Estimates for ideal, clean interfaces

Task: estimate the surrogate r2SCAN+rVV10 result for cubic RbCaF3(100) covered by trirutile ZnSb2O6(100).
Answer: work of separation 0.84 J/m²

Task: estimate the surrogate r2SCAN+rVV10 result for cubic YPt3(110) covered by α-Pt2Si(100).
Answer: work of separation 4.38 J/m²

Task: estimate the surrogate r2SCAN+rVV10 result for rock-salt NaH(100) covered by cubic HoTe(100) (remark: this method failed a lab check: work of separation).
Answer: work of separation 0.35 J/m²

Task: estimate the surrogate r2SCAN+rVV10 result for I-42d CdSnAs2(100) on P-4m2 InGaAs2(100) [zincblende (110)].
Answer: work of separation 0.82 J/m²

Task: estimate the surrogate r2SCAN+rVV10 result for P63/m Nb3Se4(10-10) on F-43m NbFeSb(110) (remark: this method failed a lab check: work of separation).
Answer: work of separation 1.55 J/m²

Q: What does surrogate r2SCAN+rVV10 give for Fm-3m Au(111) on Fd-3m Bi2Ir2O7(111)?
A: The work of separation is 1.39 J/m².

Task: estimate the surrogate r2SCAN+rVV10 result for α2-Ti3Al(10-10) covered by hexagonal WC(10-10).
Answer: work of separation 5.21 J/m²

Q: What does surrogate r2SCAN+rVV10 give for fcc Co(111) covered by trigonal TiTe2(0001)?
A: The work of separation is 1.3 J/m².

Q: What does surrogate r2SCAN+rVV10 give for Cmcm NaAlF4(010) on Pnnm OsSb2(110)?
A: The work of separation is 0.25 J/m².

Q: What does surrogate r2SCAN+rVV10 give for Immm V3B4(001) on I4/mmm BaO2(110) (remark: this method failed a lab check: work of separation)?
A: The work of separation is 4.07 J/m².

Task: estimate the surrogate r2SCAN+rVV10 result for Pnma PdGe(101) on Cmcm YSi(111).
Answer: work of separation 2.23 J/m²

Q: What does surrogate r2SCAN+rVV10 give for tetragonal Nb21S8(100) covered by tetragonal Ta2Se(001)?
A: The work of separation is 1.59 J/m².

Task: estimate the surrogate r2SCAN+rVV10 result for Fm-3m NaCl(100) on Pnma PbBi2S4(001).
Answer: work of separation 0.29 J/m²

Q: What does surrogate r2SCAN+rVV10 give for Pm-3m Pd3Sn(100) on Pm-3m CuAu3(100)?
A: The work of separation is 3.96 J/m².

Q: What does surrogate r2SCAN+rVV10 give for hexagonal Mg(10-10) covered by tetragonal CoSn2(110)?
A: The work of separation is 1.64 J/m².

Task: estimate the surrogate r2SCAN+rVV10 result for the Ta-terminated ε-TaN-structured TaN(0001)–Nb(110) interface (remark: this method has passed no lab check, and failed one on pairs that react).
Answer: work of separation 5.37 J/m²

Task: estimate the surrogate r2SCAN+rVV10 result for rhombohedral GaF3(01-12) covered by orthorhombic TiSi(210) (remark: this method failed a lab check: work of separation).
Answer: work of separation 1.13 J/m²

Task: estimate the surrogate r2SCAN+rVV10 result for P21 HfZrO4(001) [ferroelectric hafnia (100)] on I4/mmm OsAl2(001).
Answer: work of separation 2.24 J/m²

Q: What does surrogate r2SCAN+rVV10 give for cubic TiW(100) [bcc (100)] covered by tetragonal CoGa3(001)?
A: The work of separation is 4.03 J/m².

Task: estimate the surrogate r2SCAN+rVV10 result for tetragonal Sr2Nb5O9(001) covered by orthorhombic Hf3AlN(021).
Answer: work of separation 2.25 J/m²

Task: estimate the surrogate r2SCAN+rVV10 result for trigonal BaZnO2(10-10) covered by fcc Cu(100) (remark: this method failed a lab check: work of separation).
Answer: work of separation 1.4 J/m²

Task: estimate the surrogate r2SCAN+rVV10 result for cubic Cu3Au(100) covered by tetragonal Pd4Se(001).
Answer: work of separation 3.81 J/m²

Q: What does surrogate r2SCAN+rVV10 give for the N-terminated MoN(11−20)–Tl(0001) interface (remark: this method has passed no lab check, and failed one on pairs that react)?
A: The work of separation is 0.85 J/m².

Q: What does surrogate r2SCAN+rVV10 give for P3221 SiO2(10-10) on I-42d CaGeN2(100)?
A: The work of separation is 3.66 J/m².

Q: What does surrogate r2SCAN+rVV10 give for trigonal MgI2(0001) covered by trigonal Sb2Te(0001) (remark: this method failed a lab check: work of separation)?
A: The work of separation is 0.21 J/m².

Task: estimate the surrogate r2SCAN+rVV10 result for hexagonal Hf5Ge3(10-10) covered by cubic TiIr3(110).
Answer: work of separation 5.71 J/m²

Task: estimate the surrogate r2SCAN+rVV10 result for AlB2-type YSi2(11-20) covered by orthorhombic IrSi(011).
Answer: work of separation 2.28 J/m²

Q: What does surrogate r2SCAN+rVV10 give for hexagonal GaS(0001) covered by rhombohedral Sr2NBr(10-14)?
A: The work of separation is 0.41 J/m².

Q: What does surrogate r2SCAN+rVV10 give for tetragonal CuInSe2(101) covered by hexagonal Pr(0001) (remark: this method failed a lab check: work of separation)?
A: The work of separation is 2.25 J/m².

Task: estimate the surrogate r2SCAN+rVV10 result for monoclinic TiS3(001) covered by tetragonal TiAl3(001) (remark: this method failed a lab check: work of separation).
Answer: work of separation 2.03 J/m²

Task: estimate the surrogate r2SCAN+rVV10 result for orthorhombic MgTe2O5(010) covered by FeB-type ZrGe(001) (remark: this method failed a lab check: work of separation).
Answer: work of separation 1.08 J/m²

Task: estimate the surrogate r2SCAN+rVV10 result for ε-ZnO2H2(001) covered by fcc Pt(111) (remark: this method failed a lab check: work of separation).
Answer: work of separation 1.37 J/m²